| Formula | Space group | Case | Theory | Remark | Result |
|---|---|---|---|---|---|
| ScLu3O6 | R-3, no. 148 | F dopant on an O site (FO), in the growth that favours it most | ML-r²SCAN with HSE06 band edges | further charges may be stable | defect formation energy E^f for a mid-gap Fermi level -1.25 eV |
| Sn9Tl3Po4Se8 | P21, no. 4 | - | ML-HSE06 | - | predicted energy band gap 0.00 eV |